Estimates, from a fitted model

# ML-estimated high-frequency dielectric constant; ML-estimated formation enthalpy [eV atom⁻¹]
IrSr4As12, 11.5, -0.71
DyTi2PS8, 6.7, -1.3
K0.144Rb1.656S, 3.10, -1.3
trigonal BaCu2GeTe4 [P31], 10.0, -0.60
Al0.28Tl0.72N, 8.6, 0.08
NiBr2O6, 3.48, -0.25
Al0.12Ga0.38In0.5P0.9Sb0.1, 9.5, -0.41
CeMo2O6, 6.4, -2.6